Estimated by a model fitted to DFT

Calculations on Ta_Hf-Cu_Hf in monoclinic hafnium oxide with ML-predicted HSE06 yield a binding energy (Cu_Hf¹⁺ + Ta_Hf¹⁺ ⇌ (Cu_Hf-Ta_Hf)²⁺, positive if bound) of -0.02 eV. With ML-predicted HSE06, we obtain for Fe_i-Zr_Al in alpha-alumina (No. 167) (remark: shallow levels aren't counted) a double donor level (2+/1+) above Ev of 4.04 eV. With ML-HSE06, we obtain for Ti_Si-Ca_Si in β-silicon nitride (No. 176) a binding energy (EF at midgap, positive if bound) of 0.29 eV. Calculations on Mo on Ga's site next to Na on Ga's site in β-Ga2O3 (C2/m) with ML-HSE06 yield a binding energy (Mo_Ga³⁺ + Na_Ga¹⁻ ⇌ (Mo_Ga-Na_Ga)²⁺, positive if bound) of 1.6 eV.